Estimated by a model fitted to DFT

A P_Al substitution beside a Ga atom occupying an Al site in sapphire (Al2O3) was studied in surrogate HSE06 (remark: shallow levels aren't counted), where its thermodynamic charge transition level (-2/-4) from the valence band equals 7.36 eV.
A complex of a V_O vacancy and a sodium atom at an interstitial site in polar orthorhombic HfO2 was studied in surrogate HSE06 (remark: shallow levels aren't counted), where its thermodynamic charge transition level (-1/-3) from the valence band equals 5.82 eV.